Predictions of a model fitted to DFT:

Within ML-r²SCAN+U, Fe(SeO3)F (P21/c) (at 300 K) is found to have a phonon thermal conductivity of the isotopically pure crystal of 5 W m-1 K-1.
Within ML-DFT-r2SCAN, rhombohedral Ca3Si9B36C (R3m, #160) (temp. 300 K) is found to have a phonon thermal conductivity of the isotopically pure crystal of 38 W m-1 K-1.
Within ML-r²SCAN+rVV10, tetragonal BeIn2S4 (I-42m, #121) (temp. 300 K) is found to have a phonon thermal conductivity of the isotopically pure crystal of 10 W m-1 K-1.
tetragonal Ca3GaP3 (P4_2/nmc, #137) (temp. 300 K) was studied in ML-DFT-r2SCAN, where its phonon thermal conductivity of the isotopically pure crystal equals 3 W m-1 K-1.
orthorhombic Cs3Rb2LiCd3Sn3Te12 (Fdd2, #43) (temp. 300 K) was studied in ML-r²SCAN+rVV10, where its phonon thermal conductivity of the isotopically pure crystal equals 0.24 W m-1 K-1.
Within ML-DFT-r2SCAN, monoclinic Zn2W3O8 (C2/c, #15) (temperature: 300) is found to have a direction-averaged phonon thermal conductivity of the isotopically pure crystal at 300 K from the Boltzmann transport equation with r2SCAN of 10 W m-1 K-1.
Within ML-r²SCAN+rVV10, orthorhombic AuScSnS3 (Pnma, #62) (temp. 300 K) is found to have a phonon thermal conductivity of the isotopically pure crystal of 1.3 W m-1 K-1.
Within ML-DFT-r2SCAN, tetragonal K2CdGeTe4 (I-42m, #121) (temperature: 300) is found to have a direction-averaged phonon thermal conductivity of the isotopically pure crystal at 300 K from the Boltzmann transport equation with r2SCAN of 0.9 W m-1 K-1.
Within ML-r²SCAN+U, hexagonal ZnPdF6 (P6_3/m, #176) (temp. 300 K) is found to have a phonon thermal conductivity of the isotopically pure crystal of 6 W m-1 K-1.
trigonal CoZn7O8 (P3m1, #156) (temp. 300 K) was studied in ML-DFT-r2SCAN, where its phonon thermal conductivity of the isotopically pure crystal equals 37 W m-1 K-1.
triclinic HgZnSi2P4 (P-1, #2) (temperature: 300) was studied in ML-r²SCAN+rVV10, where its direction-averaged phonon thermal conductivity of the isotopically pure crystal at 300 K from the Boltzmann transport equation with r2SCAN equals 7 W m-1 K-1.
Within ML-DFT-r2SCAN, tetragonal BaSc2PdO5 (P4/mbm, #127) (temp. 300 K) is found to have a phonon thermal conductivity of the isotopically pure crystal of 4 W m-1 K-1.
tetragonal Ag2CdSiS4 (I-4, #82) (temp. 300 K) was studied in ML-r²SCAN+rVV10, where its phonon thermal conductivity of the isotopically pure crystal equals 0.5 W m-1 K-1.
Within ML-r²SCAN+rVV10, tetragonal Cs4Pd2Pt4S7O (I-4m2, #119) (temperature: 300) is found to have a direction-averaged phonon thermal conductivity of the isotopically pure crystal at 300 K from the Boltzmann transport equation with r2SCAN of 1.5 W m-1 K-1.
Within ML-DFT-r2SCAN, tetragonal TlAuS (P4_2/nmc, #137) (temperature: 300) is found to have a direction-averaged phonon thermal conductivity of the isotopically pure crystal at 300 K from the Boltzmann transport equation with r2SCAN of 0.7 W m-1 K-1.
trirutile Bi2MgO6 was studied in ML-DFT-r2SCAN, where its direction-averaged phonon thermal conductivity of the isotopically pure crystal at 300 K from the Boltzmann transport equation with r2SCAN equals 13 W m-1 K-1.